Task: estimate the ML-DFT-r2SCAN result for CuIr5In4 (space group P4/mmm).
Answer: figure of merit ρλ along the optimal transport axis 13 ×10⁻¹⁶ Ω m²